These calculated values have been blurred a little, so none is exact

With approximate HSE06, we obtain for a single Cu interstitial and Al occupying one Hf site on neighbouring sites in monoclinic HfO2 a transition level below conduction band (+3/+2) of 5.27 eV.